Neural-network predictions:

orthorhombic Ni<sub>5</sub>Si<sub>6</sub> (Cmmm, orthorhombic) by ML-r2SCAN -> electronic DOS at the Fermi energy 0.249 per eV per atom
orthorhombic zinc chromate (ZnCrO<sub>4</sub>) (Cmcm, orthorhombic) by ML-r²SCAN + spin-orbit coupling -> spin-splitting parameter α of the conduction band 0.0000 eV Å